Estimated by a model fitted to DFT

Q: What does ML-estimated DFT-HSE06 give for the Fe-vacancy pair (Fe_{Si}–V_{Si}) in alpha-quartz SiO₂ (#154) (remark: shallow levels aren't counted)?
A: The (2-/3-) thermodynamic transition level above the valence band edge is 5.88 eV.